| Compound | Symmetry | System | Method | Remark | Result |
|---|---|---|---|---|---|
| In2 O7 Pd2 | No. 227 | palladium antisite on the indium site, at the chemical potential limit most favorable to the defect | ML-r2SCAN with HSE06 band edges | further charges may be stable | formation energy with the Fermi level at midgap 1.34 eV |
| ZnSiAsP | I212121 | Cu on Zn's site, in the growth that favours it most | ML-r2SCAN with HSE06 band edges | further charges may be stable | formation energy with the Fermi level at midgap 0.18 eV |
| MgZn3S4 | P-43m | Al on Mg's site, in the growth that favours it most | ML-r2SCAN with HSE06 band edges | further charges may be stable | formation energy with the Fermi level at midgap -0.59 eV |
| Ba2SrWO6 | C2/m | Sb on W's site, in the growth that favours it most | ML-r2SCAN with HSE06 band edges | further charges may be stable | formation energy with the Fermi level at midgap -0.22 eV |
| Bi3ScO6 | R-3 | Bi vacancy, in the growth that favours it most | ML-r2SCAN with HSE06 band edges | further charges may be stable | formation energy with the Fermi level at midgap 0.44 eV |
| Mo1 S4 W1 | No. 164 | tantalum replacing tungsten, at the chemical potential limit most favorable to the defect | ML-r2SCAN+rVV10 with HSE06 band edges | further charges may be stable | formation energy with the Fermi level at midgap -0.44 eV |
| Al1 In1 O3 | No. 62 | gold replacing aluminum | an ML model of the study of a defect (r2SCAN+rVV10, against HSE06's band edges) | further charges may be stable | defect formation energy E_f (EF at midgap, most favorable chemical potentials) 3.76 eV |
| tribarium silicate (Ba3SiO5) | No. 140 | chlorine replacing oxygen, at the chemical potential limit most favorable to the defect | ML-r2SCAN with HSE06 band edges | further charges may be stable | formation energy with the Fermi level at midgap 1.06 eV |
| SrWO4 | P4/nbm | Eu on Sr's site, in the growth that favours it most | ML-r2SCAN with HSE06 band edges | further charges may be stable | formation energy with the Fermi level at midgap -0.41 eV |
| In1 O6 Pa2 | No. 164 | lanthanum replacing protactinium | an ML model of the study of a defect (r2SCAN, against HSE06's band edges, with one trapped carrier's self-interaction removed) | further charges may be stable | defect formation energy E_f (EF at midgap, most favorable chemical potentials) 0.64 eV |
| Gd8 Np2 O25 Pb1 Tl10 | No. 12 | neptunium monovacancy, at the chemical potential limit most favorable to the defect | ML-r2SCAN with HSE06 band edges | further charges may be stable | formation energy with the Fermi level at midgap 3.85 eV |
| Ni2 O3 Zn1 | No. 36 | oxygen interstitial, at the chemical potential limit most favorable to the defect | ML-r2SCAN with HSE06 band edges | further charges may be stable | formation energy with the Fermi level at midgap 2.27 eV |
| Ba1 Sc2 Te4 | No. 62 | zirconium replacing scandium, at the chemical potential limit most favorable to the defect | ML-r2SCAN+rVV10 with HSE06 band edges | further charges may be stable | formation energy with the Fermi level at midgap -0.01 eV |
| H2 Np1 O6 Sc1 | No. 2 | oxygen monovacancy, at the chemical potential limit most favorable to the defect | ML-r2SCAN with HSE06 band edges | further charges may be stable | formation energy with the Fermi level at midgap 0.82 eV |
| Ag3 Ga2 In1 Se6 | No. 82 | tin replacing indium | an ML model of the study of a defect (r2SCAN+rVV10, against HSE06's band edges) | further charges may be stable | defect formation energy E_f (EF at midgap, most favorable chemical potentials) 0.30 eV |
| Bi7Ta3O18 | P1 | Ta vacancy, in the growth that favours it most | ML-r2SCAN with HSE06 band edges | further charges may be stable | formation energy with the Fermi level at midgap 2.25 eV |
| C13H18ClNO2S | No. 2 | cobalt replacing carbon, at the chemical potential limit most favorable to the defect | ML-r2SCAN with HSE06 band edges | further charges may be stable | formation energy with the Fermi level at midgap 2.76 eV |
| Ca1 Mg1 S2 | No. 63 | oxygen replacing sulfur, at the chemical potential limit most favorable to the defect | ML-r2SCAN+rVV10 with HSE06 band edges | further charges may be stable | formation energy with the Fermi level at midgap 1.12 eV |
| HgCdS2 | Pmn21 | Li on Cd's site, in the growth that favours it most | ML-r2SCAN+rVV10 with HSE06 band edges | further charges may be stable | formation energy with the Fermi level at midgap 0.33 eV |
| Hf1 Li6 Mg7 P8 | No. 216 | carbon replacing phosphorus | an ML model of the study of a defect (r2SCAN, against HSE06's band edges) | further charges may be stable | defect formation energy E_f (EF at midgap, most favorable chemical potentials) 1.83 eV |
| Ag2MgGeS4 | I-4 | Fe on Mg's site, in the growth that favours it most | ML-r2SCAN with HSE06 band edges | further charges may be stable | formation energy with the Fermi level at midgap 0.11 eV |
| Zn3BeSe4 | I-42m | Cu on Zn's site, in the growth that favours it most | ML-r2SCAN with HSE06 band edges | further charges may be stable | formation energy with the Fermi level at midgap -0.04 eV |
| Li3Ti3Al2Sn2O3F23 | P21 | O vacancy, in the growth that favours it most | ML-r2SCAN with HSE06 band edges | further charges may be stable | formation energy with the Fermi level at midgap 0.47 eV |
| B5 O12 Tm3 | No. 53 | chlorine replacing oxygen, at the chemical potential limit most favorable to the defect | ML-r2SCAN with HSE06 band edges | further charges may be stable | formation energy with the Fermi level at midgap 2.64 eV |
| Hf3 N5 Sc1 | No. 2 | oxygen replacing nitrogen, at the chemical potential limit most favorable to the defect | ML-r2SCAN with HSE06 band edges | further charges may be stable | formation energy with the Fermi level at midgap -0.87 eV |
| magnesium selenite (MgSeO3) | No. 62 | copper replacing magnesium, at the chemical potential limit most favorable to the defect | ML-r2SCAN with HSE06 band edges | further charges may be stable | formation energy with the Fermi level at midgap 0.42 eV |
| oxygen (O) | No. 148 | fluorine substitutional, at the chemical potential limit most favorable to the defect | ML-r2SCAN+rVV10 with HSE06 band edges | further charges may be stable | formation energy with the Fermi level at midgap 1.37 eV |
| Ag2CdGeTe3Se | Cm | interstitial Cl | an ML model of the study of a defect (r2SCAN+rVV10, against HSE06's band edges) | further charges may be stable | defect formation energy E_f (EF at midgap, most favorable chemical potentials) 1.65 eV |
| Ga1 Na3 P10 Sr1 | No. 117 | phosphorus antisite on the gallium site, at the chemical potential limit most favorable to the defect | ML-r2SCAN with HSE06 band edges | further charges may be stable | formation energy with the Fermi level at midgap 0.97 eV |
| Cs1 Se3 Si1 | No. 14 | selenium monovacancy, at the chemical potential limit most favorable to the defect | ML-r2SCAN+rVV10 with HSE06 band edges | further charges may be stable | formation energy with the Fermi level at midgap 0.64 eV |
| zinc metatitanate (ZnTiO3) | No. 148 | fluorine replacing oxygen, at the chemical potential limit most favorable to the defect | ML-r2SCAN with HSE06 band edges | further charges may be stable | formation energy with the Fermi level at midgap -0.64 eV |
| As2 Ca2 Mg1 | No. 36 | aluminum replacing calcium, at the chemical potential limit most favorable to the defect | ML-r2SCAN+rVV10 with HSE06 band edges | further charges may be stable | formation energy with the Fermi level at midgap 1.13 eV |